Formula	Functional	Remark	Work of separation W_sep without relaxation [J m-2]
InMo on amorphous HfO2	ML-DFT (r2SCAN)	a learned potential made the glass	0.62
AlNb/SiO₂ interface	ML-DFT (r2SCAN)	a learned potential made the glass	0.96